Estimated by a model fitted to DFT

Task: estimate the estimated r2SCAN+rVV10 result for the CaSc₂O₄(100)/CuInTe₂(103) interface.
Answer: interfacial work of separation 0.89 J/m^2

Q: What does estimated r2SCAN+rVV10 give for the AlB₂(10-12)/CoSi(100) interface?
A: The interfacial work of separation is 2.92 J/m^2.